Approximate values from a learned model for materials that may not exist (not simulated directly).

We ran ML-r2SCAN meta-GGA on Ca2Ag4ZnGe3 (P-4m2, tetragonal) and found that its interband ε2 (2 eV) is 8.8.
When YZrIr2O4 (Amm2, orthorhombic) is calculated with ML-r2SCAN meta-GGA, the interband ε2 (2 eV) is 4.05.